Neural-network predictions for possibly hypothetical materials (not first-principles results).

We ran ML-HSE06 on the (20-1) surface of La2Sn2O7 (C2/m) (from the bulk band edges) and found that its ionization potential is 7.41 eV. We ran ML-r2SCAN+rVV10 on RbIn$_3$As$_2$S$_2$ (P$\bar{4}$m2) (evaluated at temperature T = 300 K) and found that its isotopically pure lattice thermal conductivity is 2.58 W/(m K). When rhombohedral Bi$_4$Se$_3$ (0001) on top of trigonal SrMg$_2$N$_2$ (0001), fit 3 is calculated with ML-r2SCAN+rVV10 (remark: this method failed a lab check), the work of separation is 0.56 J/m². When Ag$_2$GeSiTeSe$_3$ (Cm) is calculated with ML-r2SCAN+rVV10 (remark: without LO-TO splitting), the highest zone-center phonon frequency is 411 cm⁻¹.